Surrogate-model predictions for possibly hypothetical materials.

Zr4C (space group R-3m) | ML-DFT (r2SCAN) | plasma frequency: 3.17 eV
intermetallic Al2MgAg (space group P4/mmm) | ML-DFT (r2SCAN) | plasma frequency: 8.15 eV
Sc5Te4 (scandium telluride) (space group I4/m) | ML-r²SCAN+rVV10, from the Fermi surface | mean plasma frequency: 1.78 eV
intermetallic LiCo2Rh (space group C2/m) | ML-DFT (r2SCAN) | plasma frequency: 5.26 eV
Ba3AgS2 (barium silver sulfide) (space group Cmcm) | ML-r²SCAN+rVV10 | plasma frequency: 1.69 eV
intermetallic IrPd6Sn2 (space group C2/m) | ML-DFT (r2SCAN) | plasma frequency: 4.00 eV
intermetallic SrPtZn4 (space group P-6m2) | ML-DFT (r2SCAN) | plasma frequency: 5.65 eV
intermetallic Mg4ZrGa2Sn (space group P-6m2) | ML-DFT (r2SCAN) | plasma frequency: 4.14 eV
ZrUTaNbAs2 (space group P4/mmm) | ML-DFT (r2SCAN) | plasma frequency: 3.43 eV
CaTiGe3 (calcium titanium germanide) (space group P4222) | ML-DFT (r2SCAN) | r2SCAN plasma frequency: 2.53 eV
Sc2Rh5Ge (scandium rhodium germanide) (space group Pbam) | ML-DFT (r2SCAN) | plasma frequency: 3.15 eV
LiPd6In2B (lithium palladium indium boride) (space group Fm-3m) | ML-DFT (r2SCAN) | plasma frequency: 4.91 eV